Estimates, from a fitted model

compound | ML-estimated energy gap [electron volts]
Cr2Mn2O7: 1.21
ScAg0.99Cu2.01Se3: 0.68
Ag0.5Ge0.15Sn0.85Pb1.75S4: 1.54
BaGe7N10: 2.97
SnSr3Ge3Se8S2: 2.00
TbCdSCl2: 3.11
Ga2H12O3Se7N2: 2.57
Li0.1Ag0.9AsS16F6: 1.97
Na2Cd4SiHg3Te10: 1.18
YbSb0.25Ce0.75Se3: 1.01
FeCl3O9: 3.00
LuZnIO2: 4.02
Cs0.99K0.01InTe2: 2.10
Nd4Ti0.8Sn0.2S4O4: 1.51
AlTlTe3: 0.97
ScN5O14: 4.49
BiCs3O4: 2.49
CrBiS3O9: 2.57
Cs0.3Rb0.7NdNb2O7: 3.52
Al3SbP2: 1.85
Ca0.8Mg0.2VNO2 (Pnma): 2.01
LiCaAl2F9: 11.84
CdIn1.8Al0.2S4: 2.44
Na0.85K0.15YbSe2: 1.89